Rough figures, taken from calculations and perturbed at random

Calculations on the La_Hf-V_O pair in polar orthorhombic HfO2 with approximate HSE06 yield a thermodynamic +2/+1 level above the valence band of 0.25 eV.